Approximate values from a learned model for materials that may not exist (not simulated directly):

ML-r²SCAN gives BaUO4 (barium uranate) (C2, #5) an average electron effective mass of 19.1 m_e.

ML-r²SCAN+rVV10 predicts that CaCs2I2Cl2 (I4/mmm, #139) has an average electron effective mass of 0.46 m_e.

ML-r²SCAN gives LuSr2SbO6 (R-3, #148) an average electron effective mass of 0.42 m_e.

ML-r²SCAN gives AgBa5P3 (P63/mcm, #193) an average electron effective mass of 0.70 m_e.